Surrogate-model predictions for materials that may not exist

| Compound | Space group | Functional | Result |
|---|---|---|---|
| NiAs-type IrTe | - | ML-r2SCAN, quasi-harmonic to first order | mean linear thermal expansion at 300 K by r2SCAN 12.1 10⁻⁶/K |
| Nd3Zn4B3TeO12 | Cc | ML-DFT-r2SCAN | mean linear thermal expansion at 300 K 7.4 ppm/K |
| Na7Ca3Gd9Si10Ni6 | Pnma, no. 62 | ML-r2SCAN, quasi-harmonic to first order | mean linear thermal expansion at 300 K by r2SCAN 15.1 10⁻⁶/K |
| Ti3AlN2 MAX phase | - | ML-r2SCAN, quasi-harmonic to first order | mean linear thermal expansion at 300 K by r2SCAN 7.5 10⁻⁶/K |
| CaB2C4 | Ama2, no. 40 | ML-DFT-r2SCAN | mean linear thermal expansion at 300 K 4.5 ppm/K |
| Zn2SeS | P3m1, no. 156 | ML-DFT-r2SCAN | mean linear thermal expansion at 300 K 7.6 ppm/K |
| Ga3TlCaO7 | Cmm2, no. 35 | ML-r2SCAN, quasi-harmonic to first order | mean linear thermal expansion at 300 K by r2SCAN 6.8 10⁻⁶/K |
| MoZn2O5 | P-1, no. 2 | ML-DFT-r2SCAN | mean linear thermal expansion at 300 K 10.3 ppm/K |
| NbAlO2 | P63/mmc, no. 194 | ML-r2SCAN, quasi-harmonic to first order | mean linear thermal expansion at 300 K by r2SCAN 6.1 10⁻⁶/K |
| Rh5Ni2 | P63/mmc, no. 194 | ML-DFT-r2SCAN | mean linear thermal expansion at 300 K 9.9 ppm/K |
| Ni4Ti | I4/m, no. 87 | ML-r2SCAN, quasi-harmonic to first order | mean linear thermal expansion at 300 K by r2SCAN 10.4 10⁻⁶/K |
| RuGa5O4 | P2/m, no. 10 | ML-DFT-r2SCAN | mean linear thermal expansion at 300 K 7.9 ppm/K |
| CoMnCr2 | Pmmm, no. 47 | ML-r2SCAN, quasi-harmonic to first order | mean linear thermal expansion at 300 K by r2SCAN 11.5 10⁻⁶/K |
| AlScP | P4/nmm, no. 129 | ML-r2SCAN+rVV10 | mean linear thermal expansion at 300 K 11.7 ppm/K |
| RhIr2NiCo2Fe2 | Fmmm, no. 69 | ML-DFT-r2SCAN | mean linear thermal expansion at 300 K 9.6 ppm/K |
| Fe3TiB4 | Pm-3m, no. 221 | ML-DFT-r2SCAN | mean linear thermal expansion at 300 K 6.7 ppm/K |
| Ru3Y5 | I4/mcm, no. 140 | ML-r2SCAN, quasi-harmonic to first order | mean linear thermal expansion at 300 K by r2SCAN 10.1 10⁻⁶/K |
| Na5La4Ge4O16F | I-4 | ML-r2SCAN, quasi-harmonic to first order | mean linear thermal expansion at 300 K by r2SCAN 13.7 10⁻⁶/K |
| Hf2B2C | P1 | ML-r2SCAN, quasi-harmonic to first order | mean linear thermal expansion at 300 K by r2SCAN 5.3 10⁻⁶/K |
| CaNbSb2 | R-3m | ML-r2SCAN, quasi-harmonic to first order | mean linear thermal expansion at 300 K by r2SCAN 13.1 10⁻⁶/K |
| Si7GeAs3Pd3W4 | P4mm, no. 99 | ML-DFT-r2SCAN | mean linear thermal expansion at 300 K 7.9 ppm/K |
| VSr2O4 | P21/c, no. 14 | ML-r2SCAN+U | mean linear thermal expansion at 300 K 11.9 ppm/K |
| AlSiS3 | P1, no. 1 | ML-DFT-r2SCAN | mean linear thermal expansion at 300 K 10.3 ppm/K |
| GeWO4 | C2/m, no. 12 | ML-DFT-r2SCAN | mean linear thermal expansion at 300 K 4.6 ppm/K |